Surrogate-model predictions

Formula; System; Method; Complex binding energy with E_F at mid-gap [eV]
β-Ga2O3; Ca_Ga-Ni_i pair; ML-estimated HSE06; 1.1